Estimates, from a fitted model

# ML-estimated thermal conductivity [W/(m K)]; ML-estimated energy of formation [eV/atom]; ML-estimated Debye temperature Θ_D [kelvin]; ML-estimated atomic volume Ω [Å³]; ML-estimated microhardness [GPa]
C₀.₉₅N₀.₀₅: 80, 0.05, 960, 9.03, 37.0
Mg₃Rb₂S₄: 1.7, -1.64, 280, 25.4, 1.51
Ca₉Cu₂Mn₄O₁₄: 3.0, -2.69, 489, 13.15, 6.1
Eu2Ge0.13Si0.87: 1.0, -0.59, 197, 30.8, 2.02
I₆K₃La: 0.58, -1.69, 116, 45.7, 0.51
GeKSTaTe₃: 0.62, -0.64, 159, 29.7, 1.55
F-43m ClNiSb: 11, -0.55, 219, 21.1, 3.25
Mo₂NaSc: 32, 0.14, 286, 20.0, 2.52
Al₃CdFe₃NaSb₇: 1.6, -0.22, 259, 22.7, 3.54
BaSn₂.₈₉In₀.₁₁: 4.8, -0.52, 188, 31.8, 1.53
Fe₁.₀₁Se₀.₁₉Te₀.₈₁: 2.5, -0.18, 194, 21.0, 1.90
BaBeB2O5: 3.0, -3.02, 409, 11.38, 6.8
TiCu3Se4: 3.4, -0.64, 236, 21.6, 2.62
As(CrSb3)4: 2.3, -0.09, 260, 23.2, 3.25
PSrTa: 7.2, -0.86, 253, 23.0, 5.2
RbGd(TeO4)2: 2.7, -1.91, 302, 15.16, 4.31
Ge₃O₂₀Ta₃TcY₃: 3.2, -2.85, 455, 12.02, 8.9
F-43m Mg0.6Cd0.4Te: 2.1, -0.81, 174, 33.1, 0.96
NO₆Sr₂Tb: 1.7, -2.58, 404, 13.52, 4.52
Cu0.45Ag0.5InTe1.98S0.02: 1.5, -0.31, 173, 31.2, 1.56
Al₀.₈₈B₀.₁₂P: 15, -0.68, 531, 19.32, 7.6
LiO₆PrSi₂: 2.2, -3.30, 514, 11.95, 7.6
As₄I₁₁N₃: 0.8, 0.05, 113, 35.9, 0.79
AsTe₃Tl₃: 0.37, -0.22, 98.0, 32.5, 0.58
As₂Mg₃O₈: 4.8, -2.39, 516, 12.19, 5.8
CsI₂K: 1.1, -1.74, 113, 48.4, 0.131
MnP₂Si: 12, -0.40, 417, 18.42, 7.3
Co₂O₂Ta: 9, -1.52, 411, 10.78, 9.5
Cu₃Hf₃P₄: 15, -0.87, 362, 15.46, 6.6
BiGaSe₃: 0.75, -0.52, 179, 27.2, 1.61
Cl₅Pb₂Rb: 0.47, -1.50, 147, 28.5, 0.341
Co₃Pd₃Sb₄: 14, -0.35, 280, 16.73, 5.4